Estimated by a model fitted to DFT

When the nearest-neighbour configuration of a single Co interstitial and the Ba_Hf substitutional defect in monoclinic HfO2 in P21/c is calculated with ML-estimated HSE06 (remark: shallow levels aren't counted), the transition level above valence band (0/-1) is 3.27 eV. We ran estimated DFT-HSE06 on a Ni interstitial defect paired with vanadium substituting for Si in 4H-SiC in No. 186 (remark: shallow levels aren't counted) and found that its transition level ε(2+/1+) measured from the VBM is 0.31 eV. When the Te_O-V_Hf complex in Hf0.5Zr0.5O2 in hafnia's polar orthorhombic form, with Hf and Zr in alternate (001) planes is calculated with estimated HSE06 (remark: shallow levels aren't counted), the -2/-4 charge-state transition energy above the VBM is 3.2 eV.